Estimates for ideal, clean interfaces

When rhodium(001) on top of monoclinic tungsten trioxide-structured tungsten trioxide (010) is calculated with estimated r2SCAN+rVV10 (remark: this method failed a lab check: a work of adhesion's change between two substrates), the reversible work per unit area to separate the interface into two free surfaces is 0.9 J/m².
When a tetragonal NbPd₃(101)/hexagonal technetium(0001) stack is calculated with estimated r2SCAN+rVV10, the work per unit area to separate the interface into two free surfaces is 5 J/m².
We ran estimated r2SCAN+rVV10 on cobalt aluminide (110) on top of N-terminated antiperovskite-structured Ti₃AlN(111) (remark: this method has passed no lab check, and failed one on pairs that react) and found that its reversible work per unit area to separate the interface into two free surfaces is 3.2 J/m².
We ran estimated r2SCAN+rVV10 on Pm-3m YMg(110) on Fm-3m Ni(100) and found that its work per unit area to separate the interface into two free surfaces is 3.6 J/m².
When P63/mmc Pm(0001) on P6/mmm TiB2(0001) is calculated with estimated r2SCAN+rVV10, the work per unit area to separate the interface into two free surfaces is 3.9 J/m².
When a MAX-phase Zr₂InN(0001)/hexagonal lanthanum(0001) stack is calculated with estimated r2SCAN+rVV10, the work per unit area to separate the interface into two free surfaces is 2.5 J/m².
When P21/c Co2Al9(001) on P63cm GdInO3(10-10) is calculated with estimated r2SCAN+rVV10 (remark: this method failed a lab check: work of separation), the work per unit area to separate the interface into two free surfaces is 2.1 J/m².
We ran estimated r2SCAN+rVV10 on a tetragonal Sr₂Nb₅O₉(001)/orthorhombic LaRh(001) stack and found that its work per unit area to separate the interface into two free surfaces is 2 J/m².
When a hexagonal cadmium(0001)/monoclinic Pd₅B₂(201) stack is calculated with estimated r2SCAN+rVV10, the work per unit area to separate the interface into two free surfaces is 2.4 J/m².
We ran estimated r2SCAN+rVV10 on I41/amd Sn(100) on R-3m NaN3(11-20) (remark: this method failed a lab check: work of separation) and found that its work per unit area to separate the interface into two free surfaces is 0.3 J/m².
We ran estimated r2SCAN+rVV10 on an orthorhombic Rb₂PtS₂(001)/cubic zirconia(111) stack and found that its work per unit area to separate the interface into two free surfaces is 0.4 J/m².
We ran estimated r2SCAN+rVV10 on an AlB2-type yttrium disilicide (101̄1)/perovskite lanthanum rhodate (001) stack (remark: this method failed a lab check: work of separation) and found that its work per unit area to separate the interface into two free surfaces is 2.8 J/m².
We ran estimated r2SCAN+rVV10 on a B2 HoMg(100)/fcc cobalt(110) stack and found that its work per unit area to separate the interface into two free surfaces is 3.4 J/m².
When R-3m YOF(0001) on R-3m Al4C3(0001) is calculated with estimated r2SCAN+rVV10, the work per unit area to separate the interface into two free surfaces is 0.5 J/m².
We ran estimated r2SCAN+rVV10 on K(110) on SnO2(100) (rutile structure) (remark: this method failed a lab check: a work of adhesion's change between two substrates) and found that its reversible work per unit area to separate the interface into two free surfaces is 1.4 J/m².
When a fcc gold(110)/tetragonal titanium aluminide (001) stack is calculated with estimated r2SCAN+rVV10, the work per unit area to separate the interface into two free surfaces is 4.3 J/m².